| Formula | Functional | Remark | n-type SBH [eV] |
|---|---|---|---|
| V2B3/InAs(100) metal-semiconductor junction | ML-r2SCAN with HSE06 band edges | this method failed a lab check | -0.40 |
| EuSi2 on AlN(10-10) | ML-r2SCAN with HSE06 band edges | this method failed a lab check | 2.34 |